{"compound": "silver indium titanium sulfide (Ag2In2TiS4)", "space_group": "P42/mcm, No. 132", "system": "S vacancy, in the growth that favours it most", "method": "ML-r2SCAN with HSE06 band edges", "remark": "further charges may be stable", "formation energy with Fermi level in mid gap [eV]": 1.63}
{"compound": "Sr4Y8Si9WO36", "space_group": "P-6m2, No. 187", "system": "Sm atom occupying an Y lattice site, in the growth that favours it most", "method": "ML-r2SCAN with HSE06 band edges", "remark": "further charges may be stable", "formation energy with Fermi level in mid gap [eV]": -0.03}
{"compound": "Ba2SiO4", "space_group": "I4/mmm, No. 139", "system": "Cs atom occupying a Ba lattice site, in the growth that favours it most", "method": "ML-r2SCAN with HSE06 band edges", "remark": "further charges may be stable", "formation energy with Fermi level in mid gap [eV]": 0.01}
{"compound": "Zn5OS4", "space_group": "I-4m2, No. 119", "system": "interstitial O, in the growth that favours it most", "method": "ML-r2SCAN with HSE06 band edges", "remark": "further charges may be stable", "formation energy with Fermi level in mid gap [eV]": 1.78}
{"compound": "CdAg2SiTe3Se", "space_group": "Cm, No. 8", "system": "As atom occupying a Te lattice site", "method": "an ML model of the study of a defect (r2SCAN+rVV10, against HSE06's band edges)", "remark": "further charges may be stable", "defect's formation energy in mid-gap, under the growth that favours it [eV]": 0.70}
{"compound": "strontium scandium gallium sulfide (Sr2ScGaS5)", "space_group": "Cmc21, No. 36", "system": "Li atom occupying a Sr lattice site, in the growth that favours it most", "method": "ML-r2SCAN with HSE06 band edges", "remark": "further charges may be stable", "formation energy with Fermi level in mid gap [eV]": 0.48}
{"compound": "gadolinium magnesium oxide (Gd2MgO4)", "space_group": "Fd-3m, No. 227", "system": "Gd on the Mg site, in the growth that favours it most", "method": "ML-r2SCAN with HSE06 band edges", "remark": "further charges may be stable", "formation energy with Fermi level in mid gap [eV]": -1.41}
{"compound": "KSbO2", "space_group": "Pbcm, No. 57", "system": "F atom occupying an O lattice site, in the growth that favours it most", "method": "ML-r2SCAN with HSE06 band edges", "remark": "further charges may be stable", "formation energy with Fermi level in mid gap [eV]": 0.68}
{"compound": "aluminum phosphide (AlP)", "space_group": "F-43m, No. 216", "system": "F interstitial", "method": "an ML model of the study of a defect (r2SCAN, against HSE06's band edges, with one trapped carrier's self-interaction removed)", "remark": "further charges may be stable", "defect's formation energy in mid-gap, under the growth that favours it [eV]": 1.91}
{"compound": "zinc tin oxide (ZnSnO3)", "space_group": "R3c, No. 161", "system": "N interstitial", "method": "an ML model of the study of a defect (r2SCAN, against HSE06's band edges)", "remark": "further charges may be stable", "defect's formation energy in mid-gap, under the growth that favours it [eV]": 5.06}
{"compound": "MgAu2F8", "space_group": "P21/c", "system": "Li on Mg's site, in the growth that favours it most", "method": "ML-r2SCAN with HSE06 band edges", "remark": "further charges may be stable", "formation energy with Fermi level in mid gap [eV]": 0.39}
{"compound": "strontium copper oxide (SrCu2O2)", "space_group": "Immm, No. 71", "system": "O vacancy, in the growth that favours it most", "method": "ML-r2SCAN with HSE06 band edges", "remark": "further charges may be stable", "formation energy with Fermi level in mid gap [eV]": 2.39}